Estimates from a network trained on simulations for real and hypothetical materials.

ML-hybrid DFT (HSE06) predicts that substitutional Br on the S site in Na₂Si₂S₅ [#63] (remark: further charges may be stable) has a (+/0) thermodynamic transition level above the valence band edge of 2.59 eV.

ML-hybrid DFT (HSE06) gives C₁₆H₂₄Cl₄N₂Pd [#5] an estimated bandgap energy of 3.43 eV.

ML-hybrid DFT (HSE06) predicts that Sr2MgBiSb [P21/m] has an estimated bandgap energy of 1.15 eV.

ML-r²SCAN+rVV10 predicts that a-Zr₀.₇₃Zn₀.₁₃Sc₀.₁₄O₁.₈ (remark: a learned potential made the glass) has an E_form of -3.50 eV/atom.

ML-r²SCAN+rVV10 with HSE06 band edges gives the SnO monolayer/NiTe₂ interface (remark: this method failed a lab check) a Schottky barrier to the conduction band of 2.08 eV.

ML-hybrid DFT (HSE06) gives a (101̄0)-oriented Ti₃Ba₃S₉Br₂O₅ surface [#156] (from the bulk band edges) an ionization potential (IP) of 5.68 eV.

ML-r²SCAN+rVV10 with HSE06 band edges gives Pnna GeAsSe(001) on P-31m SrSb2O6(11-20) a barrier height for holes going from GeAsSe to SrSb₂O₆ of 2.19 eV.

ML-r²SCAN+rVV10 predicts that a bilayer of ZrTeS (remark: this method failed a lab check) has a separation energy per unit area of 0.283 J/m².

ML-DFT (r2SCAN) gives the (111) surface of MgIn3Au9 [P4/mbm] a surface energy γ of 0.71 J/m².

ML-DFT (r2SCAN) predicts that a (103)-oriented InPd₆Sc surface [#123] has a surface energy γ of 1.54 J/m².

ML-DFT (r2SCAN) predicts that V₈Nb₆Sc₄C₁₃ [#12] has a mean linear CTE at 300 K of 5.3 10⁻⁶/K.

ML-r²SCAN+rVV10 predicts that a-In₀.₆₈Si₀.₃₂O₁.₆₆ (remark: a learned potential made the glass) has a ρ of 5.46 g cm⁻³.

ML-DFT (r2SCAN) predicts that a (110)-oriented Rh₅MgSc surface [#119] has an adsorption energy of COOH calculated with the r²SCAN functional of -2.09 eV.

ML-r²SCAN+U predicts that PbCr₄Mn₂SmO₁₆ [#147] (remark: without LO-TO splitting) has a highest optical phonon frequency at Γ of 891 1/cm.

ML-DFT (r2SCAN) predicts that an amorphous SiO₂–HfO₂ dielectric stack incorporating a layer of Sm–Ta–O with cation fractions of 50% Sm and 50% Ta (remark: a learned potential made the glass; this method failed a lab check; the HfO2 is largely crystalline) has a gate threshold voltage shift of -0.246 V.

ML-hybrid DFT (HSE06) predicts that Bi₃Fe₃Ca [#20] has an estimated bandgap energy of 0.00 eV.